| Compound | Space group | Case | Functional | Remark | Result |
|---|---|---|---|---|---|
| Fe3Pt4Al | P4/mmm | - | ML-r²SCAN | - | bulk elastic modulus 215 GPa |
| LaSbO4 | P2/c | Sb vacancy | ML-HSE | further charges may be stable | trap level E_t − E_v (-1/0) 2.1 eV |
| Ag1 S4 V2 | C2/m | - | ML-r²SCAN | - | rigidity modulus 24 GPa |
| Au | Fm-3m | dilute Ga solute | ML-r²SCAN | - | solution enthalpy referenced to the pure solute element -0.2 eV |